Predictions of a model fitted to DFT for possibly hypothetical materials

With ML-r²SCAN with hybrid band edges, we obtain for 1L MoTe2 with an a-La0.8Zr0.2O1.6 overlayer (remark: a learned potential made the glass; this method failed a lab check) a ΔEc (La0.8Zr0.2O1.6 relative to MoTe2) of 3.09 eV.
With ML-DFT-r2SCAN, we obtain for the (100) surface of MgLaCuO2(BO3) (space group P4bm) an E_vac − E_VBM of 5.97 eV.
Calculations on MgInBiO4 (space group I-4) with ML-GW (G0W0 from r²SCAN) yield an estimated Eg of 4.27 eV.
With ML-DFT-r2SCAN, we obtain for Ga as a dilute alloying solute in wolfram (W) (space group Im-3m) a solution energy referenced to the solute's elemental chemical potential of 0.75 eV.
Calculations on the junction between GaPSb (Sb fraction 0.75) and In0.5Al0.375Ga0.125As on InP(001) with ML-HSE06+SOC (remark: this method failed a lab check) yield a ΔEc (In0.5Al0.375Ga0.125As relative to GaP0.25Sb0.75) of -0.39 eV.
With ML-r²SCAN+rVV10, we obtain for Mo(110) on WB(112) (α-MoB structure) (remark: this method failed a lab check) an ideal work of separation (W_sep) of 5.06 J/m².
With ML-r²SCAN and PBEsol+U, we obtain for AlSi4As (space group Pmn21) a high-frequency dielectric constant ε∞ of 11.4.
Calculations on the junction between Ba0.5Pb0.5Hf0.25Ti0.75O3 and Ba0.5Ca0.5TiO3 on PrScO3(001) with an ML model of a dielectric-dependent hybrid+SOC (remark: this method failed a lab check) yield a ΔEc (Ba0.5Ca0.5TiO3 relative to Ba0.5Pb0.5Hf0.25Ti0.75O3) of 0.09 eV.
Calculations on Cd migration by the interstitial mechanism in Cd4TeS3 (space group P21) (charge: 2, path: the easiest) with ML-r²SCAN+rVV10 on a learned potential's paths yield a migration energy barrier of 0.40 eV.
With ML-r²SCAN+rVV10 with HSE06 band edges, we obtain for a MgB9N (0001) [R-3m]/CrN (100) [Fm-3m] junction a ΔEv (MgB9N relative to CrN) of 0.06 eV.
With ML-DFT-r2SCAN, we obtain for non-crystalline Si0.83Ta0.17O1.043N0.695 (remark: a learned potential made the glass) a formation energy per atom (ΔEf) of -2.05 eV/atom.
Calculations on ZrSn4O10 (space group P-1) with ML-DFT-r2SCAN yield a B0 of 205 GPa.
Calculations on Ba7Li14Sb15P9 (space group P1) with ML-r²SCAN+rVV10 yield an estimated Eg of 0.05 eV.
Calculations on SiHSF(001) (space group Pm) with ML-DFT-r2SCAN yield a specific surface energy of 0.04 J/m².
With ML-DFT-r2SCAN, we obtain for GdIr3 (space group R-3m) a B0 of 228 GPa.
With ML-DFT-HSE06, we obtain for Ni2NbO5 (space group P-1) a high-frequency dielectric constant ε∞ of 5.80.